Q: What does ML-PBEsol+U give for Ba3YbGe2O9 (P2/m)?
A: The optical dielectric constant is 4.51.

Task: estimate the ML-r2SCAN+rVV10 with HSE06 band edges result for a Pbam Bi2Al4O9(100)/Pc Ag2ZnSiS4(010) heterostructure.
Answer: VBO (Bi2Al4O9 − Ag2ZnSiS4) -0.49 eV

Q: What does ML-HSE06 with spin–orbit coupling give for the GeSn (Sn fraction 0.03125)–InGaP (In fraction 0.5) heterointerface (substrate: AlAs(110)) (remark: this method failed a lab check)?
A: The VBO (Ge0.96875Sn0.03125 − In0.5Ga0.5P) is 1.07 eV.

Task: estimate the ML-r²SCAN result for Al/diamond(110).
Answer: interface energy 3.21 J/m^2

Q: What does ML-r2SCAN+rVV10 give for Te0.77S0.13Sn0.1 glass (remark: a learned potential made the glass)?
A: The volumetric mass density is 5.54 g/cm^3.

Q: What does ML-r²SCAN give for the (103) surface of MgAuSn3 (I4mm)?
A: The surface energy per unit area is 0.43 J/m^2.

Q: What does ML-r2SCAN+rVV10 give for PdFeSe2 (Pna21)?
A: The formation energy from the elements is -0.25 eV per atom.

Q: What does ML-r2SCAN+rVV10 give for Ge0.53Ba0.17Pb0.16Bi0.14O1.6 glass (remark: a learned potential made the glass)?
A: The modulus of elasticity in tension is 45.4 GPa.